crystal, theory, interface energy per unit area [J/m^2]
Tb/GaAs(001) metal-semiconductor junction, ML-r2SCAN, -3.69